Estimates only: a machine-learned model predicted what each named method would give, and no value below is a calculation or measurement. Some random noise has been added.

With ML-HSE06, the pair binding energy (neutral charge states, negative if unbound) for Ge containing the Nb interstitial and the N_i defect as nearest neighbours is 2.7 eV.
The ML-HSE06 data give the binding energy (neutral pair relative to its separate neutral parts, positive if bound) for a single Fe atom replacing Ge adjacent to one Ru atom in an interstitial position in Ge as 1.81 eV.
We consider Se substituting for Si as a nearest neighbour of one Cu atom in place of a host Ge atom in SiGe, ordered as zinc blende (the real alloy is random), for which the ML-HSE06 pair binding energy (energy of the isolated neutral defects minus that of the neutral pair) is 1.9 eV.
The predicted defect-pair binding energy (all species neutral, positive for attraction) for the first-neighbour pair formed by Pd at an interstitial site and a single Pt atom replacing Ge in SiGe, ordered as zinc blende (the real alloy is random), using ML-HSE06, is about 1.2 eV.
The ML-HSE06 data give the association energy (energy released on pairing, with all species neutral) for one Ca atom in place of a host Ge atom adjacent to substitutional As on the Ge site in SiGe, ordered as zinc blende (the real alloy is random) as 0.88 eV.
The predicted defect-pair binding energy for a pair of adjacent defects in Si comprising one Zr atom in an interstitial position and Mo at a site normally held by Si (remark: all defects neutral), using ML-HSE06, is about 1.9 eV.
We consider a vacancy with one N and one Al on neighbouring lattice sites in Ge (Fd-3m) (remark: all defects neutral), for which the ML-HSE06 total cluster binding energy is 2.1 eV.
Next is a defect pair in silicon with the W interstitial next to the B_Si substitutional defect, where ML-HSE06 puts the neutral-pair binding energy (positive when the pair is more stable than its separate neutral parts) at 1.43 eV.
